According to ML-r2SCAN+rVV10, Zn₀.₆₃Sn₀.₂₈Ga₀.₀₉O₁.₃₃ glass (remark: a learned potential made the glass) has a ΔE_f of -1.67 eV/atom. According to ML-r2SCAN+rVV10, Al₀.₅₄Se₀.₃₉Ge₀.₀₇ glass (remark: a learned potential made the glass) has a ΔE_f of -0.58 eV/atom. According to ML-r2SCAN+rVV10, amorphous Zr92Y8 oxide (remark: a learned potential made the glass) has a ΔE_f of -3.69 eV/atom. At the ML-r2SCAN+rVV10 level, amorphous Zr75La15C10 oxynitride with 24% N (remark: a learned potential made the glass) shows a ΔE_f of -3.07 eV/atom. According to ML-r2SCAN+rVV10, Se₀.₅₆Si₀.₃Ta₀.₁₄ glass (remark: a learned potential made the glass) has a ΔE_f of -0.48 eV/atom. At the ML-DFT (r2SCAN) level, Cu₀.₅₉B₀.₂₇Ni₀.₁₄ glass (remark: a learned potential made the glass) shows a ΔE_f of 0.07 eV/atom. According to ML-r2SCAN+rVV10, Te₀.₆₆Si₀.₁₈As₀.₁₆ glass (remark: a learned potential made the glass) has a ΔE_f of 0.06 eV/atom. According to ML-r2SCAN+rVV10, Ge₀.₅₁Te₀.₃₅S₀.₁₄ glass (remark: a learned potential made the glass) has a ΔE_f of 0.01 eV/atom. According to ML-r2SCAN+rVV10, Mg₀.₅₉H₀.₂₉N₀.₀₈O₀.₀₄ glass (ρ = 2.322 g/cm³) (remark: a learned potential made the glass) has a ΔE_f of -0.39 eV/atom. At the ML-r2SCAN+rVV10 level, P₀.₅₈Pb₀.₄₂O₁.₈₇ glass (remark: a learned potential made the glass) shows a ΔE_f of -2.09 eV/atom. At the ML-r2SCAN+rVV10 level, amorphous B68Si18Al14 oxide (remark: a learned potential made the glass) shows a ΔE_f of -2.69 eV/atom. According to ML-DFT (r2SCAN), Al₀.₄B₀.₃₇Ge₀.₂₃ glass (remark: a learned potential made the glass) has a ΔE_f of 0.10 eV/atom. At the ML-r2SCAN+rVV10 level, S₀.₄₃Ge₀.₃Te₀.₁₈Sb₀.₀₉ glass (remark: a learned potential made the glass) shows a ΔE_f of -0.15 eV/atom. According to ML-r2SCAN+rVV10, silicon-boron-hydrogen glass (13 at.% Si, 77 at.% B and 10 at.% H, ρ = 1.436 g/cm³) (remark: a learned potential made the glass) has a ΔE_f of 0.29 eV/atom. According to ML-r2SCAN+rVV10, amorphous Zr54Si29La17 oxide (remark: a learned potential made the glass) has a ΔE_f of -3.49 eV/atom. According to ML-r2SCAN+rVV10, a-Si38H42N14Ti6 (density 2.081 g/cm³) (remark: a learned potential made the glass) has a ΔE_f of -0.26 eV/atom. At the ML-r2SCAN+rVV10 level, amorphous Zr92P8 oxynitride with 51% N (remark: a learned potential made the glass) shows a ΔE_f of -2.54 eV/atom. At the ML-r2SCAN+rVV10 level, Si₀.₆₅Ti₀.₂₄P₀.₁₁O₂.₀₆ glass (remark: a learned potential made the glass) shows a ΔE_f of -2.96 eV/atom. According to ML-r2SCAN+rVV10, InGaZnOx glass (In:Ga:Zn = 60:28:12) (remark: a learned potential made the glass) has a ΔE_f of -1.82 eV/atom. At the ML-r2SCAN+rVV10 level, boron-hydrogen glass (94 at.% B and 6 at.% H, ρ = 3.036 g/cm³) (remark: a learned potential made the glass) shows a ΔE_f of 0.30 eV/atom. At the ML-r2SCAN+rVV10 level, Te₀.₈₈Si₀.₁₂Ox glass (remark: a learned potential made the glass) shows a ΔE_f of -1.30 eV/atom. At the ML-r2SCAN+rVV10 level, silicon tungsten oxynitride glass (W/(Si+W) = 0.44, N/(N+O) = 0.27) (remark: a learned potential made the glass) shows a ΔE_f of -2.11 eV/atom. According to ML-r2SCAN+rVV10, Si₀.₇₄Ge₀.₁₄Y₀.₁₂O₁.₉₄ glass (remark: a learned potential made the glass) has a ΔE_f of -2.88 eV/atom. According to ML-r2SCAN+rVV10, Ag₀.₆₃Si₀.₂₃S₀.₁₄ glass (remark: a learned potential made the glass) has a ΔE_f of 0.11 eV/atom.